crystal	space group	method	average electron effective mass [m_e]
C20H12B2Br2	Pnna	ML-r2SCAN+rVV10	3.1